# ML estimates for materials that may not exist

According to ML-DFT-r2SCAN, the a-SiO2/a-HfO2 heterostructure with a ternary oxide interlayer of 75 cation% Nd and 25 cation% B (remark: a learned potential made the glass; this method failed a lab check; the HfO2 is largely crystalline) has a threshold shift of -0.48 V.

At the ML-DFT-r2SCAN level, the a-SiO2/a-HfO2 heterostructure with a ternary oxide interlayer of 75 cation% C and 25 cation% Ga (remark: a learned potential made the glass; this method failed a lab check; the HfO2 is largely crystalline) shows a threshold shift of -0.37 V.

According to ML-DFT-r2SCAN, amorphous SiO2/HfO2 with an oxide layer of 50% Lu and 50% Nd (remark: a learned potential made the glass; this method failed a lab check; the HfO2 is largely crystalline) has a threshold shift of -0.42 V.

At the ML-DFT-r2SCAN level, a stack with a mixed oxide of cerium (50%) and gadolinium (50%) between amorphous SiO2 and amorphous HfO2 at a coverage of 10.9×10¹⁴ cations/cm² (remark: a learned potential made the glass; this method failed a lab check; the HfO2 is largely crystalline) shows a threshold shift of -0.47 V.

At the ML-DFT-r2SCAN level, the a-SiO2/a-HfO2 heterostructure with a ternary oxide interlayer of 75 cation% Ho and 25 cation% Tl (remark: a learned potential made the glass; this method failed a lab check; the HfO2 is largely crystalline) shows a threshold shift of -0.56 V.

According to ML-DFT-r2SCAN, the a-SiO2/a-HfO2 heterostructure with a ternary oxide interlayer of 50 cation% Be and 50 cation% Lu (remark: a learned potential made the glass; this method failed a lab check; the HfO2 is largely crystalline) has a threshold shift of -0.13 V.

At the ML-DFT-r2SCAN level, the a-SiO2/a-HfO2 heterostructure with a ternary oxide interlayer of 75 cation% Dy and 25 cation% Ce (remark: a learned potential made the glass; this method failed a lab check; the HfO2 is largely crystalline) shows a threshold shift of -0.44 V.

At the ML-DFT-r2SCAN level, the a-SiO2/a-HfO2 heterostructure with a ternary oxide interlayer of 75 cation% Te and 25 cation% Ca (remark: a learned potential made the glass; this method failed a lab check; the HfO2 is largely crystalline) shows a threshold shift of -0.81 V.

According to ML-DFT-r2SCAN, the a-SiO2/a-HfO2 heterostructure with a ternary oxide interlayer of 50 cation% Nb and 50 cation% Tl (remark: a learned potential made the glass; this method failed a lab check; the HfO2 is largely crystalline) has a threshold shift of -0.64 V.

According to ML-DFT-r2SCAN, the a-SiO2/a-HfO2 heterostructure with a ternary oxide interlayer of 75 cation% Tl and 25 cation% Ba (remark: a learned potential made the glass; this method failed a lab check; the HfO2 is largely crystalline) has a threshold shift of -1.24 V.

According to ML-DFT-r2SCAN, the a-SiO2/a-HfO2 heterostructure with a ternary oxide interlayer of 75 cation% Ti and 25 cation% Na (remark: a learned potential made the glass; this method failed a lab check; the HfO2 is largely crystalline) has a threshold shift of -0.60 V.

At the ML-DFT-r2SCAN level, the a-SiO2/a-HfO2 heterostructure with a ternary oxide interlayer of 50 cation% Sc and 50 cation% Zr (remark: a learned potential made the glass; this method failed a lab check; the HfO2 is largely crystalline) shows a threshold shift of -0.09 V.